ML-r2SCAN+rVV10 with HSE06 band edges gives Dy2O2Te(102) [I4/mmm] deposited on NdBO3(101) [Pnma] (remark: 4f levels left out) a valence offset (film less substrate) of 3.52 eV.

ML-r2SCAN+rVV10 with HSE06 band edges gives LaVO4(010) [P2_1/c] deposited on Bi2GeO5(110) [Cmc2_1], lattice match 3 a valence offset (film less substrate) of -1.24 eV.

ML-r2SCAN+rVV10 with HSE06 band edges predicts that Pmc21 ScAlN2(010) [wurtzite (10-10)] on P42/mnm GeO2(110) has a valence offset (film less substrate) of 2.15 eV.

ML-r2SCAN+rVV10 with HSE06 band edges predicts that Ag2SeO4(001) [Fddd] deposited on CaPdF6(01-12) [R-3] has a valence offset (film less substrate) of 2.64 eV.

ML-r2SCAN+rVV10 with HSE06 band edges gives InSe(0001) [P6_3/mmc] deposited on La2Si2O7(011) [P2_1/c], lattice match 2 a valence offset (film less substrate) of 0.16 eV.

ML-r2SCAN+rVV10 with HSE06 band edges predicts that P2/c InNbO4(010) on P63/mmc MoSe2(0001) has a valence offset (film less substrate) of -2.33 eV.

ML-r2SCAN+rVV10 with HSE06 band edges predicts that Pm-3m CsPbF3(110) on Cmcm SnSe(010) has a valence offset (film less substrate) of -1.18 eV.

ML-r2SCAN+rVV10 with HSE06 band edges gives CuI(110) [F-43m] deposited on BaTiO3(11-20) [R3m] a valence offset (film less substrate) of 2.52 eV.

ML-r2SCAN+rVV10 with HSE06 band edges gives GaAs(100) [F-43m] deposited on La2SiO5(010) [P2_1/c] a valence offset (film less substrate) of 3.56 eV.

ML-r2SCAN+rVV10 with HSE06 band edges gives MoS2(0001) [R3m] deposited on CdTe(110) [F-43m] a valence offset (film less substrate) of -0.16 eV.

ML-r2SCAN+rVV10 with HSE06 band edges predicts that KAuO2(010) [Pmmm] deposited on CuGaO2(01-12) [R-3m] has a valence offset (film less substrate) of 1.08 eV.

ML-r2SCAN+rVV10 with HSE06 band edges gives Ga2Te5(100) [I4/m] deposited on BaGeF6(01-12) [R-3m], lattice match 2 a valence offset (film less substrate) of 4.72 eV.

ML-r2SCAN+rVV10 with HSE06 band edges gives NaBr(100) [Fm-3m] deposited on Bi2Te2Se(0001) [R-3m] a valence offset (film less substrate) of -1.56 eV.

ML-r2SCAN+rVV10 with HSE06 band edges gives WSe2(0001) [P6_3/mmc] deposited on Cs2PtCl6(110) [Fm-3m] a valence offset (film less substrate) of 2.60 eV.

ML-r2SCAN+rVV10 with HSE06 band edges gives SiC2N4(110) [Pn-3m] deposited on SrHfO3(001) [Pnma] a valence offset (film less substrate) of 0.41 eV.

ML-r2SCAN+rVV10 with HSE06 band edges gives KErS2(10-11) [R-3m] deposited on ZnS(110) [F-43m] (remark: 4f levels left out) a valence offset (film less substrate) of 0.35 eV.